Values estimated by a neural network for real and hypothetical materials.

With ML-r2SCAN, we obtain for BaCd2CuF8 [P-1] (at 300 K) a median mean free path of heat carriers of 6.5 nm.
With ML-r²SCAN+U, we obtain for Cs4BaMo4O15 [P-3] (at 300 K) a median mean free path of heat carriers of 6.5 nm.
With ML-r²SCAN+rVV10, we obtain for ordered Mg<sub>0.5</sub>Cd<sub>0.5</sub>Se [R3m] (evaluated at temperature T = 300 K) a median mean free path of heat carriers of 68 nm.
Calculations on ordered Hg<sub>0.5</sub>Zn<sub>0.5</sub>Se [P-4m2] (evaluated at temperature T = 300 K) with ML-r²SCAN+rVV10 yield a median mean free path of heat carriers of 6.4 nm.
Calculations on CaFeGe(PO4)3 [R3c] (at 300 K) with ML-r²SCAN+U yield a median mean free path of heat carriers of 7.2 nm.
With ML-r2SCAN, we obtain for AlMgON [P4/nmm] (evaluated at temperature T = 300 K) a median mean free path of heat carriers of 46 nm.
With ML-r2SCAN, we obtain for OsMgI<sub>6</sub> [R-3] (evaluated at temperature T = 300 K) a median mean free path of heat carriers of 20.0 nm.
With ML-r2SCAN, we obtain for LiTlPdF6 [P-3] (at 300 K) a median mean free path of heat carriers of 13.0 nm.
Calculations on Cs<sub>3</sub>FeAs<sub>2</sub>O<sub>8</sub> [C2/c] (evaluated at temperature T = 300 K) with ML-r²SCAN+U yield a median mean free path of heat carriers of 7.3 nm.
With ML-r²SCAN+rVV10, we obtain for SiGeSe3 [P-31m] (at 300 K) a median mean free path of heat carriers of 40 nm.
With ML-r2SCAN, we obtain for Ti<sub>4</sub>Y<sub>2</sub>O<sub>11</sub> [C2/c] (evaluated at temperature T = 300 K) a median mean free path of heat carriers of 15.2 nm.
Calculations on Cu<sub>3</sub>PSe<sub>2</sub>S<sub>2</sub> [P-1] (evaluated at temperature T = 300 K) with ML-r²SCAN+rVV10 yield a median mean free path of heat carriers of 80 nm.
Calculations on CdP<sub>2</sub>V<sub>2</sub>S<sub>8</sub> [Imm2] (evaluated at temperature T = 300 K) with ML-r2SCAN yield a median mean free path of heat carriers of 33.1 nm.
Calculations on Ag<sub>2</sub>BAuSO<sub>4</sub>F<sub>6</sub> [P-1] (evaluated at temperature T = 300 K) with ML-r2SCAN yield a median mean free path of heat carriers of 3.8 nm.
Calculations on SnZnRb<sub>2</sub>O<sub>3</sub>S [P1] (evaluated at temperature T = 300 K) with ML-r2SCAN yield a median mean free path of heat carriers of 10.1 nm.
With ML-r2SCAN, we obtain for Ba4Am2IrPtO13 [R3m] (at 300 K) a median mean free path of heat carriers of 14.1 nm.
Calculations on LaSrAsTe [R3m] (evaluated at temperature T = 300 K) with ML-r²SCAN+rVV10 yield a median mean free path of heat carriers of 28.9 nm.
Calculations on strontium diphosphate [C2/m] (evaluated at temperature T = 300 K) with ML-r2SCAN yield a median mean free path of heat carriers of 13.5 nm.
Calculations on Ba6OsO8 [Fm-3m] (at 300 K) with ML-r²SCAN+U yield a median mean free path of heat carriers of 15.0 nm.
With ML-r²SCAN+U, we obtain for ZrPdNi<sub>2</sub>O<sub>6</sub> [R3] (evaluated at temperature T = 300 K) a median mean free path of heat carriers of 87 nm.
With ML-r2SCAN, we obtain for Cd2TeMoRu2O12 [P42nm] (at 300 K) a median mean free path of heat carriers of 34.0 nm.
Calculations on NbK<sub>2</sub>Se<sub>3</sub> [C222] (evaluated at temperature T = 300 K) with ML-r²SCAN+rVV10 yield a median mean free path of heat carriers of 5.2 nm.
With ML-r2SCAN, we obtain for Cu<sub>3</sub>GeO<sub>5</sub> [Pmma] (evaluated at temperature T = 300 K) a median mean free path of heat carriers of 37 nm.
With ML-r²SCAN+U, we obtain for MgTeO<sub>4</sub> [P2<sub>1</sub>/c] (evaluated at temperature T = 300 K) a median mean free path of heat carriers of 56 nm.
With ML-r2SCAN, we obtain for Y(SeN2)F [Cmcm] (at 300 K) a median mean free path of heat carriers of 17.4 nm.
With ML-r²SCAN+rVV10, we obtain for CdCuAgSiTe<sub>4</sub> [I-4] (evaluated at temperature T = 300 K) a median mean free path of heat carriers of 69 nm.
With ML-r2SCAN, we obtain for Sn<sub>3</sub>GeO<sub>5</sub> [P2<sub>1</sub>] (evaluated at temperature T = 300 K) a median mean free path of heat carriers of 16.5 nm.
With ML-r2SCAN, we obtain for Bi<sub>2</sub>GaO<sub>4</sub>Br [Cc] (evaluated at temperature T = 300 K) a median mean free path of heat carriers of 20.2 nm.
Calculations on Nb3O7F [Cm] (at 300 K) with ML-r2SCAN yield a median mean free path of heat carriers of 16.9 nm.
Calculations on Cs2Rb3Y5Se10 [Pmn21] (at 300 K) with ML-r²SCAN+rVV10 yield a median mean free path of heat carriers of 15.1 nm.
Calculations on Dy2O5Pt [Pbam, no. 55] (at 300 K) with ML-r2SCAN yield a median mean free path of heat carriers of 62 nm.
With ML-r²SCAN+U, we obtain for GaMnCa<sub>2</sub>O<sub>5</sub> [P2<sub>1</sub>] (evaluated at temperature T = 300 K) a median mean free path of heat carriers of 16.9 nm.